Estimates, from a fitted model

# ML-estimated relative permittivity; ML-estimated modulus of rigidity [GPa]
SrZr0.54Ti0.46O3, 80, 97
barium lead oxide (Ba₀.₇Pb₀.₃O₂), 15, 30.6
lead zirconium titanium oxide (PbZr₀.₅₉Ti₀.₄₁O₃), 250, 42.5
NbMn₂Ta₂Nd₇O₂₀, 27, 71
cobalt tin tantalum oxide (CoSnTaO₆), 18, 106
Bi₂Si₂O₇, 16, 44.0
barium neodymium lanthanum oxide (Ba₄NdLa₃O₁₀), 29, 41.6
praseodymium holmium scandium oxide (Pr₀.₀₄HoSc₀.₉₆O₃), 24, 91